Surrogate-model predictions

| crystal | symmetry | system | method | remark | result |
|---|---|---|---|---|---|
| monoclinic HfO2 | P21/c | Re on Hf's site next to W on Hf's site | ML-estimated HSE | shallow levels aren't counted | (−2/−3) defect level above the top of the valence band 5.29 eV |
| 3C-carborundum | - | oxygen interstitial migration, q = +2 | ML-HSE | - | migration barrier 3.8 eV |